| Formula | Method | Remark | E$_{form}$ [eV/atom] |
|---|---|---|---|
| amorphous Si$_{0.57}$Ba$_{0.32}$La$_{0.11}$O$_{1.63}$ | ML-r2SCAN+rVV10 | a learned potential made the glass | -3.23 |
| amorphous Ta60Si28Ti12 oxide | ML-r2SCAN+rVV10 | a learned potential made the glass | -3.03 |
| amorphous La$_{0.55}$Si$_{0.36}$B$_{0.09}$O$_{1.68}$ | ML-r2SCAN+rVV10 | a learned potential made the glass | -3.44 |
| amorphous Ti$_{0.51}$Ga$_{0.31}$Sn$_{0.18}$O$_{1.85}$ | ML-r2SCAN+rVV10 | a learned potential made the glass | -2.66 |
| amorphous Ge$_{0.51}$Si$_{0.18}$Sb$_{0.09}$Te$_{0.22}$ | ML-r2SCAN+rVV10 | a learned potential made the glass | 0.13 |
| amorphous In$_{0.19}$Ge$_{0.24}$Se$_{0.33}$S$_{0.24}$ | ML-r2SCAN+rVV10 | a learned potential made the glass | -0.35 |
| amorphous Y66Al14Si15Hf5 oxide | ML-r2SCAN+rVV10 | a learned potential made the glass | -3.65 |
| amorphous Zn$_{0.71}$Bi$_{0.29}$O$_{1.15}$ | ML-r2SCAN+rVV10 | a learned potential made the glass | -1.42 |
| amorphous Zr67Bi33 oxide | ML-r2SCAN+rVV10 | a learned potential made the glass | -2.97 |
| amorphous Hf$_{0.51}$La$_{0.25}$Ba$_{0.24}$O$_{1.64}$ | ML-r2SCAN+rVV10 | a learned potential made the glass | -3.63 |
| amorphous In$_{0.11}$As$_{0.61}$Se$_{0.28}$ | ML-r2SCAN+rVV10 | a learned potential made the glass | -0.07 |
| amorphous Ge$_{0.07}$Te$_{0.35}$S$_{0.58}$ | ML-r2SCAN+rVV10 | a learned potential made the glass | 0.06 |